Values estimated by a neural network for possibly hypothetical materials (not calculations):

Na10YbZrSn13Os2 in P212121; ML-hybrid DFT (HSE06); estimated energy gap: 0.51 eV
Al15Zn7Sb5O27 in P21; ML-DD-r2SCANH; estimated energy gap: 2.47 eV
Rb2CaBr4 in I4/mmm; ML-DD-r2SCANH with spin-orbit coupling; estimated energy gap: 7.37 eV
MgHgAs4 in F222; ML-hybrid DFT (HSE06); estimated energy gap: 0.91 eV
Mg2Ga2PN5 in Imm2; ML-hybrid DFT (HSE06); estimated energy gap: 3.07 eV
Lu8Se4S7O in C2/c; ML-hybrid DFT (HSE06); estimated energy gap: 2.69 eV
SrTiV2O8 in P-3m1; ML-hybrid DFT (HSE06); estimated energy gap: 3.78 eV
Na2Cd8HgGeTe6S6 in Pmn21; ML-HSE06 with spin-orbit coupling; estimated energy gap: 1.28 eV
RbDyHgTe3 in C2; ML-HSE06+D3 (remark: 4f levels left out); estimated energy gap: 1.74 eV
Y2MgNiO6 in P-3m1; ML-hybrid DFT (HSE06); estimated energy gap: 2.86 eV
BaLu16Bi7Sc7WO48 in P-1; ML-hybrid DFT (HSE06); estimated energy gap: 1.84 eV
Zr3Mo4N8 in Cm; ML-hybrid DFT (HSE06); estimated energy gap: 0.00 eV